# ML estimates (not first-principles results)

monoclinic Ti5ScC3 (titanium scandium carbide) (C2/m, #12), (010) facet | ML-r2SCAN | surface energy: 2.4 J/m^2
orthorhombic Cs2MgAuAs (cesium magnesium gold arsenide) (Cmcm, #63), gold-site vacancy, optimal growth conditions for forming the defect | ML-r2SCAN with HSE06 band edges (remark: further charges may be stable) | formation energy for EF in the middle of the band gap: 0.6 eV
cubic ordered Mg0.2Zn0.8Te0.8S0.2 (Pm-3m, #221) | ML-r2SCAN and r2SCAN+rVV10 | static relative permittivity: 11
Nb0.54Ta0.46O2.5 glass | ML-r2SCAN+rVV10 (remark: a learned potential made the glass) | formation energy relative to the pure elements: -2.9 eV atom⁻¹
tetragonal ordered BeTe0.5S0.5 (I-42d, #122), lithium replacing beryllium, optimal growth conditions for forming the defect | ML-r2SCAN with HSE06 band edges (remark: further charges may be stable) | formation energy for EF in the middle of the band gap: 0.4 eV
Si0.58Ti0.42O2 glass | ML-r2SCAN (remark: a learned potential made the glass) | predicted band gap including tail states: 3.3 eV
tetragonal CuGa2AsS2 (I-4m2, #119), fluorine replacing sulfur | ML-HSE06 (remark: further charges may be stable) | (1-/0) thermodynamic transition level above the valence band edge: 0.9 eV
monoclinic C8H5CdO3 (P21/c, #14) | ML-r2SCAN+rVV10 | predicted bandgap: 3.3 eV
tetragonal intermetallic Ba2Bi4Pd3Au3 (P4/mmm, #123) | ML-r2SCAN | ωp: 3.8 eV
rhombohedral Ca6Ti7N14 (calcium titanium nitride) (R-3, #148) | ML-r2SCAN | predicted bandgap: 0.0 eV
Fm-3m Rh(110) on R-3m RbSmSe2(10-14) | ML-r2SCAN+rVV10 with HSE06 band edges (remark: this method failed a lab check; 4f levels left out) | n-type Schottky barrier: 0.9 eV
Si0.41Zr0.4B0.19OxNy glass (N/(N+O) = 0.13) | ML-r2SCAN+rVV10 (remark: a learned potential made the glass) | mass density ρm: 3.6 g/cm3
monoclinic intermetallic Sr4Ca3Au2 (C2/m, #12) | ML-r2SCAN | predicted bandgap: 0.0 eV
film of Y3Au2 on AlSb(110) | ML-r2SCAN | interfacial energy σ: -0.5 J/m^2
Ge21S43Sb20Si10Te6 glass | an ML model of a learned potential | ρ_mass: 3.7 g/cm3
rhombohedral RbYS2(0001) covered by cubic BN(110) | ML-r2SCAN+rVV10 with HSE06 band edges | valence band step from RbYS2 to BN: -4.0 eV
cubic SrS(100)/cubic PbSe(111) | ML-r2SCAN+rVV10 (remark: this method failed a lab check) | work of separation (WoS): 0.4 J/m^2
4H-SiC with a Sr0.8Ti0.2O1.2 overlayer | ML-r2SCAN with hybrid band edges (remark: a learned potential made the glass; this method failed a lab check) | conduction band offset (CBO, Sr0.8Ti0.2O1.2 relative to 4H-SiC): -0.3 eV
monoclinic InGa3N4(010) [wurtzite (11-20)] covered by cubic MgSe2(110) | ML-r2SCAN+rVV10 with HSE06 band edges | valence band step from InGa3N4 to MgSe2: 0.5 eV
hexagonal Ge5Ga5Sn (P-6m2, #187) | ML-r2SCAN | ωp: 3.5 eV
trigonal Si3IrZn2 (P-3m1, #164), (11-20) facet | ML-r2SCAN+rVV10 | surface energy: 1.2 J/m^2
monoclinic Sr2YNpO6 (strontium yttrium neptunium oxide) (P21/c, #14), (010) facet | ML-r2SCAN | surface energy: 1.1 J/m^2
orthorhombic Sc2Cd2Ga4Te3Se8 (P212121, #19) | ML-r2SCAN | directionally averaged lattice thermal conductivity κl at room temperature for a monoisotopic composition (Peierls–Boltzmann equation, r2SCAN): 1.4 W m-1 K-1
β-Ga2O3/β-Al1.25In0.5Ga0.25O3 on β-Al0.25Ga1.75O3(−201) | an ML model of a dielectric-dependent hybrid + spin-orbit coupling (remark: this method failed a lab check) | valence band step from β-Al1.25In0.5Ga0.25O3 to β-Ga2O3: -0.1 eV
Pd3Ni on amorphous HfSiO4 | ML-r2SCAN (remark: a learned potential made the glass) | unrelaxed W_sep: 0.8 J/m^2
orthorhombic intermetallic Cd3YSc4 (Cmce, #64) | ML-r2SCAN | formation energy from the elements: -0.2 eV atom⁻¹
monoclinic Mg8Ag2S4O21 (C2/c, #15) | ML-r2SCAN | hole effective mass: 12 m0
Fm-3m ErSb(100) on Fm-3m Li2Se(111) | ML-r2SCAN+rVV10 with HSE06 band edges (remark: this method failed a lab check; 4f levels left out) | n-type Schottky barrier: 1.9 eV
BaGeO3/Y0.5Bi0.5Sc0.25In0.75O3, coherently strained to (001)-oriented CaHf0.5Sn0.5O3 | an ML model of a dielectric-dependent hybrid + spin-orbit coupling (remark: this method failed a lab check) | valence band step from Y0.5Bi0.5Sc0.25In0.75O3 to BaGeO3: -0.9 eV
Cu19P6W75 glass | ML-r2SCAN (remark: a learned potential made the glass) | mass density ρm: 16.4 g/cm3
crystalline FeZr–ZrO2 interface | ML-r2SCAN (remark: a learned potential made the glass) | unrelaxed W_sep: 4.0 J/m^2
Ca4TiSiTe4 (I222), temperature: 300 | ML-r2SCAN | directionally averaged lattice thermal conductivity κl at room temperature for a monoisotopic composition (Peierls–Boltzmann equation, r2SCAN): 2.4 W m-1 K-1